Estimated by a model fitted to DFT

La2BiO2 (101)/NaCl (100) stack by ML-r2SCAN+rVV10 (remark: this method failed a lab check: work of separation) => work of separation 0.52 J/m²
I4/mcm TiSb2(112) on P3121 IrGe4(0001) by ML-r2SCAN+rVV10 => work of separation 1.9 J/m²
Fm-3m La(100) on Pm-3m ErMg(100) by ML-r2SCAN+rVV10 => work of separation 2.04 J/m²
Ta2O5 (100)/AlN (11-20) stack by ML-r2SCAN+rVV10 => work of separation 2.77 J/m²